Surrogate-model predictions (not first-principles results)

With ML-DFT (r2SCAN), we obtain for Sn2MnGa (space group I4/mmm) an estimated E_gap of 0.00 eV.

With ML-DFT (r2SCAN), we obtain for MoNi2Cu (space group Pmmn) a plasma energy ħω_p of 4.14 eV.

With ML-r2SCAN+rVV10 with HSE06 band edges, we obtain for a film of YScO3(001) on AgIn5Se8(001) a band offset VBM(film) − VBM(substrate) of -0.84 eV.

Calculations on the V_O defect in Ba2ScTaO6 (space group Fm-3m) with ML-hybrid DFT (HSE06) (remark: further charges may be stable) yield a (1+/0) CTL above the VBM of 4.20 eV.

Calculations on β-Al0.75In0.25GaO3/β-Al1.5Ga0.5O3 on β-Al1.5Ga0.5O3(−201) with an ML model of a dielectric-dependent hybrid + spin-orbit coupling (remark: this method failed a lab check) yield a band offset VBM(first layer) − VBM(second layer) of 0.54 eV.

Calculations on Hf16Mg8Zn3In15 (space group Immm) with ML-DFT (r2SCAN) yield a plasma energy ħω_p of 2.24 eV.

With ML-r2SCAN, quasi-harmonic to first order, we obtain for nickel monosilicide (space group Pnma) a r²SCAN orientation-averaged coefficient of linear thermal expansion at 300 K of 9.5 ppm/K.

Calculations on the (101) facet of HfGe3O8 (space group P-4m2) with ML-r2SCAN+rVV10 yield a γ_surf of 1.39 J/m^2.